Compound; Theory; Interfacial energy γ [J/m²]
RhSb on β-Ga2O3(-201); ML-r²SCAN; 1.51
ScNi2Ga on diamond(001); ML-r²SCAN; 3.46
YPt2 on BAs(110); ML-r²SCAN; 0.81
NbRh on AlSb(001); ML-r²SCAN; 0.25
ScCo2 on InAlP2(001); ML-r²SCAN; -0.21
AuSn on Ga2AsSb(001); ML-r²SCAN; 0.52
NbCrN on CdZnTe2(001); ML-r²SCAN; 0.31
InBi on Si(110), with Te segregated at the interface; ML-r²SCAN; 0.67
Sc2Pt on AlN(10-10); ML-r²SCAN; 1.04
Mo2S3 on AlN(000-1); ML-r²SCAN; 1.84
Ti5Si3 on ZnO(000-1); ML-r²SCAN; -2.13
Ir on AlGaN2(10-10); ML-r²SCAN; 2.66
MnSi on BP(001); ML-r²SCAN; 2.27
TaSi2 on AlGaAs2(001); ML-r²SCAN; 1.65
RhO2 on 3C-SiC(110); ML-r²SCAN; -4.70
Pd2As on CdZnTe2(110); ML-r²SCAN; 0.58
Nb3Pt on ZnTe(110); ML-r²SCAN; 1.08
Ru2Si on Ge(001); ML-r²SCAN; 0.80
Hf5Ga3 on ZnO(000-1); ML-r²SCAN; -4.20
HfGe on AlP(001); ML-r²SCAN; 0.77
ZrAg on F-terminated diamond(110); ML-r²SCAN; -4.48
Ni3B on 4H-SiC(000-1); ML-r²SCAN; 1.48
TiSi on AlP(110); ML-r²SCAN; 1.04
Hf3Si2 on InAlAs2(110); ML-r²SCAN; 0.84